Estimates, from a fitted model

Columns: ML-estimated Debye characteristic temperature [K]; ML-estimated thermal conductivity λ [W/(m K)]; ML-estimated shear modulus [GPa]
BaSbCu = 250 2.6 31
CeBe4Si2Ir = 444 8 90
Cu1 N2 Y1 = 432 17 71
Rh9 Si2 Sm1 = 344 12 90
Ca6 Cl10 P2 Zr1 = 286 1.0 18
Si2 Tm1 Zn2 = 362 25 48
Ge1 Mg2 P4 Sn1 = 373 9 31
Cu2.6Ag0.4SbSe4 = 226 1.4 21
B6 Y5 (space group #65) = 491 29 72
SmMgSe = 260 11 32
Bi6 Os1 Te2 (space group #189) = 146 0.8 22
Bi1 Pd1 S1 (space group #198) = 198 7.5 30
LaFePO0.95F0.05 = 362 3.7 52
Ba1 Co11 V1 = 348 15 55
ZrSi0.8S1.2 (space group P4/nmm) = 511 26 80
Ga0.37Al0.63 = 342 110 29
Au0.67Y0.33Te2 (space group #164) = 172 1.0 20
Sn0.76In0.24Te = 184 2.4 19
Cs1 Eu1 Se1 = 133 1.0 9
P0.75Al0.25Pd3 = 256 16 46
TaNb4AgO13 = 441 1.8 70
Ba2LaReS6 = 246 0.78 26
YbFeGe3 = 274 8 44
Pr0.98Sb0.6885Bi0.1215Te1.21 = 211 7.5 31